In$_{0.1875}$Al$_{0.0625}$Ga$_{0.75}$N/In$_{x}$Ga$_{1-x}$N (x = 0.1875) heterojunction, pseudomorphic on AlN(0001); ML-HSE06 + SOC (remark: this method failed a lab check); valence band lineup (In$_{0.1875}$Al$_{0.0625}$Ga$_{0.75}$N measured from In$_{0.1875}$Ga$_{0.8125}$N): -0.1 eV
F8 K3 Ni2 Rb1 (Pbam); ML-DFT-HSE06; high-frequency relative permittivity: 2.1